Estimates, from a fitted model

Columns: ML-estimated band gap [electronvolts]; ML-estimated bulk modulus [GPa]; ML-estimated total thermal conductivity [W/mK]; ML-estimated nanoindentation hardness [gigapascals]
K4Zr2CdS7 = 2.53 34.9 1.0 1.9
Ca3Zn3CoS4O7 = 2.74 76 1.9 4.3
HfNCl0.75F0.25 (R-3m, #166) = 3.19 65 5.9 7.7
La2HfNiO6 = 3.34 163 3.0 8
Rb0.95Cs0.05TlSi2S6 = 2.83 19.8 0.69 1.5
CsAlTe2 (C2/c, #15) = 2.72 12.9 1.1 0.9
Hg0.92Zn0.08Te = 0.14 43.9 1.0 0.39
BaZnSeO = 3.33 58 2.0 3.0
Cs2NaNbS4 (Fddd, #70) = 3.13 16.9 0.78 1.2
ZnSn0.6Si0.4P2 (I-42d, #122) = 1.92 80 10 9
Ba3ErInS6 = 2.86 52 0.77 3.0
K2LiPS4 = 3.66 21.5 1.2 1.3
Cs2SnI2.68Br3.32 = 1.76 10.7 0.42 0.67
Ga0.5Sb1.5Te0.3 = 0.49 42.1 1.7 2.7
MnS0.3Se1.7 = 1.50 54 2.0 3.1
Li2NiSnS4 = 1.46 43.1 2.2 2.2
KEu0.94Sr0.06SiS4 = 1.74 30.4 1.4 2.1
Bi2SBr2O11 = 3.92 42.0 1.0 2.0
NiGeBN3 = 2.66 186 15 16
LaPS2O = 3.27 48.1 1.8 2.7
SrSn2Te5S12 = 1.54 24.9 0.76 1.3
Zr0.21Ti0.79S3 = 1.15 46.0 2.9 3.1
Na2CdP2S6 = 3.08 25.5 1.1 1.4
Zn0.7S0.53Ga0.47P0.3 = 2.27 67 4.6 3.7